Approximate values: calculated results with some random noise added.

The approximate HSE06 hybrid DFT value of the metastable (5+/4+) thermodynamic transition level below the conduction band edge for the S_{O}–H_{i} complex in β-Ga2O3 (remark: S_O–H_i(+5) may not be converged; the host may rearrange around S_O–H_i(+5)) is about 2.5 eV.
Method: approximate r2SCAN+rVV10 with HSE06 band edges; property: valence band offset of Bi2Se3 with respect to SnSb2Te4; structure: a bilayer with SnSb2Te4 on top of Bi2Se3 (remark: unreliable, as it has next to no gap; this method failed a lab check: barrier for holes); value: about -0.49 eV.
Next is Cu migration by the vacancy mechanism in Rh (Fm-3m, fcc, on Rh's site, paired with a vacancy of Rh), where approximate r2SCAN meta-GGA puts the diffusion activation energy at about 3.2 eV.
The approximate r2SCAN with HSE06 band edges data give the ΦBp for NbZn3 on GaN(000-1) (remark: this method failed its lab check) as 1.10 eV.
Going by approximate HSE06 hybrid DFT, the (0/1−) thermodynamic transition level above the valence band edge for the P_{Si}–v_{Si} complex in 3C-SiC (F-43m) (remark: P_Si–v_Si can rearrange into a lower defect) should be about 1.7 eV.
Next is F on O's site next to Li on Zn's site in InGaZnO4 (P2/m, an ordered alloy), where approximate HSE06 hybrid DFT puts the pair binding energy for neutral defects (positive if bound) at about 2.9 eV.
Within approximate HSE06 hybrid DFT, the metastable (0/1−) thermodynamic transition level below the conduction band edge for Al on Zr's site next to interstitial H in HfZrO4 (Pc, an ordered alloy) comes to -0.25 eV.
The three-dimensional diffusion barrier (upper limit) for diffusion of Hf-site Nb via Hf vacancies in orthorhombic HfO2 (Pca2_1, polar orthorhombic, -3 charge state) (remark: The r2SCAN search in the smaller supercell gave a path whose top lies 0.3 eV above this path's highest saddle in that same cell), according to approximate r2SCAN meta-GGA, is about 4.4 eV.
The approximate r2SCAN meta-GGA result for the rigid work of separation of the amorphous ZrO2/crystalline Al3Re interface (remark: a learned potential made the glass) is about 2.12 J m⁻².
